# Surrogate-model predictions (not calculations)

orthorhombic BaAu2P4(011)/rhombohedral CuInO2(11-20), fit 2 by ML-r²SCAN+rVV10 (remark: this method failed a lab check) -> work of separation 1.3 J m-2
bcc Na(100)/cubic BaTe(100) by ML-r²SCAN+rVV10 (remark: this method failed a lab check) -> work of separation 0.3 J m-2
Pmmn TaNi3(001) on Pnma Sr2Si(001) by ML-r²SCAN+rVV10 (remark: this method failed a lab check) -> work of separation 2.3 J m-2
orthorhombic K2PtS2(001)/tetragonal AlGaAs2(100) [zincblende (110)] by ML-r²SCAN+rVV10 (remark: this method failed a lab check) -> work of separation 0.3 J m-2
P-4m2 Ga2AsP(001) [zincblende (100)] on Fm-3m MgO(100) by ML-r²SCAN+rVV10 (remark: this method failed a lab check) -> work of separation 0.7 J m-2
fcc Au(110)/GaSe(0001) (P63/mmc) by ML-r²SCAN+rVV10 (remark: this method failed a lab check) -> work of separation 0.6 J m-2
cubic ZnSe2(100)/zircon-type HfSiO4(100) by ML-r²SCAN+rVV10 (remark: this method failed a lab check) -> work of separation 0.6 J m-2
Fd-3m MgIn2S4(100) on Ia-3 AgSbF6(100) by ML-r²SCAN+rVV10 (remark: this method failed a lab check) -> work of separation 0.7 J m-2
rhombohedral Ga7Te10(01-12)/tetragonal CuAlS2(110) by ML-r²SCAN+rVV10 (remark: this method failed a lab check) -> work of separation 0.4 J m-2
I41md NbP(001) on Fm-3m CdO(100), fit 2 by ML-r²SCAN+rVV10 (remark: this method failed a lab check) -> work of separation 3.0 J m-2
tetragonal ZnSnAs2(100)/cubic CaF2(111) by ML-r²SCAN+rVV10 (remark: this method failed a lab check) -> work of separation 0.3 J m-2
CsCl-type PrCd(110)/tetragonal TiAl3(001) by ML-r²SCAN+rVV10 (remark: this method failed a lab check) -> work of separation 2.4 J m-2
cubic LiCl(100)/tetragonal AgAuF4(100) by ML-r²SCAN+rVV10 (remark: this method failed a lab check) -> work of separation 0.4 J m-2
orthorhombic Cr3C2(001)/cubic CaO(100) by ML-r²SCAN+rVV10 (remark: this method failed a lab check) -> work of separation 1.3 J m-2
B2 ErMg(100)/hexagonal GaN(0001)A by ML-r²SCAN+rVV10 (remark: this method failed a lab check) -> work of separation 4.0 J m-2
Im-3m W(110) on Pm-3m TlCl(110), fit 2 by ML-r²SCAN+rVV10 (remark: this method failed a lab check) -> work of separation 1.3 J m-2